According to ML-r2SCAN meta-GGA, SnO2–MgO–HfO2 glass (63 mol% SnO2, 21 mol% MgO, 16 mol% HfO2) (remark: a learned potential made the glass) has an ε(0) of 14.8.

At the ML-r2SCAN meta-GGA level, amorphous Fe54Ti46 oxide (remark: a learned potential made the glass) shows an ε(0) of 22.8.